Estimated by a model fitted to DFT

LaZn(110) [Pm3̄m] covered by TaC(100) [Fm3̄m]
functional: ML-r2SCAN+rVV10
ideal work of separation (W_sep): 2.26 J/m2

Ir₂Si(100) [Pnma] covered by PtSe₂(0001) [P3̄m1]
functional: ML-r2SCAN+rVV10
ideal work of separation (W_sep): 1.76 J/m2

KBr(100) [Fm3̄m] covered by CaTe(100) [Fm3̄m]
functional: ML-r2SCAN+rVV10
ideal work of separation (W_sep): 0.55 J/m2

ZrRu(110) [Pm3̄m] covered by Ta(111) [Im3̄m]
functional: ML-r2SCAN+rVV10
ideal work of separation (W_sep): 3.94 J/m2

Pnma SnS(100) on Fm-3m Li3Sb(111)
functional: ML-r2SCAN+rVV10
ideal work of separation (W_sep): 0.58 J/m2

P63/mmc Li3As(0001) on P-3m1 SnSe2(0001)
functional: ML-r2SCAN+rVV10
ideal work of separation (W_sep): 0.53 J/m2

BaSi₂O₅(100) [Pnma] covered by NbSi₂(101̄1) [P6₂22]
functional: ML-r2SCAN+rVV10
remark: this method failed a lab check: work of separation
ideal work of separation (W_sep): 0.6 J/m2

FeAs₂(010) [Pnnm] covered by Hf₂S(0001) [P6₃/mmc]
functional: ML-r2SCAN+rVV10
remark: this method failed a lab check: work of separation
ideal work of separation (W_sep): 3.31 J/m2